Surrogate-model predictions

estimated HSE06 gives Y on Hf's site next to interstitial Li in monoclinic HfO2 a binding energy in the neutral charge state of 5.28 eV.

ML-predicted HSE06 gives the As_O-Mg_Zr pair in monoclinic ZrO2 (P21/c) a binding energy (positive if they attract) (As_O(+5) + Mg_Zr(0) → As_O–Mg_Zr(+5)) of 3.77 eV.